{"compound": "Ti₂V", "space_group": "I4/mcm, tetragonal", "method": "ML-r2SCAN", "interband ε2 at 3 eV": 18.8}
{"compound": "WMoGa2", "space_group": "Amm2", "method": "ML-r2SCAN", "interband ε2 at 3 eV": 16.1}
{"compound": "ScWMn₂", "space_group": "P4/mmm, tetragonal", "method": "ML-r2SCAN", "interband ε2 at 3 eV": 18.8}
{"compound": "Pd₃PtS₄", "space_group": "P2₁/c, monoclinic", "method": "ML-r2SCAN", "interband ε2 at 3 eV": 12.1}
{"compound": "La₄CSeS₂", "space_group": "P2/m, monoclinic", "method": "ML-r²SCAN+rVV10", "interband ε2 at 3 eV": 3.47}
{"compound": "InV2Ga2", "space_group": "Cc", "method": "ML-r2SCAN", "interband ε2 at 3 eV": 21.1}
{"compound": "La₃GdP₄", "space_group": "Cmmm, orthorhombic", "method": "ML-r2SCAN", "interband ε2 at 3 eV": 8.1}
{"compound": "BaTaPd₂Mg₄", "space_group": "R-3m, rhombohedral", "method": "ML-r2SCAN", "interband ε2 at 3 eV": 8.1}